ML-r2SCAN+rVV10 with HSE06 band edges predicts that Ge vacancy in Ge4SeTe3 (space group P-1) (remark: further charges may be stable) has a transition level ε(0/-1) measured from the VBM of 0.01 eV.
ML-r2SCAN gives amorphous Co82Si10Zr8 (remark: a learned potential made the glass) a gravimetric density of 8.23 g/cm^3.
ML-r2SCANh predicts that LaAc<sub>2</sub>NpO<sub>8</sub> (space group P2/m) has an estimated bandgap energy of 2.02 eV.
ML-HSE06 gives BaGaAg<sub>11</sub>Br<sub>3</sub>F<sub>14</sub> (space group P-1) an estimated bandgap energy of 0.00 eV.
ML-HSE06 gives Ti<sub>3</sub>NiBi<sub>2</sub>SO<sub>13</sub> (space group R-3c) a formation enthalpy of -2.05 eV per atom.
ML-r2SCAN predicts that MnNi<sub>8</sub>Pt<sub>3</sub>S<sub>16</sub> (space group Imma) has an estimated bandgap energy of 0.00 eV.
ML-r2SCAN gives Rb<sub>6</sub>Ta<sub>10</sub>Nb<sub>6</sub>Ge<sub>3</sub>Pt<sub>6</sub> (space group Immm) a plasma energy of 2.26 eV.
ML-r2SCAN gives TiCu2Al on Ga2AsSb(001) a γ<sub>int</sub> of 0.87 J m-2.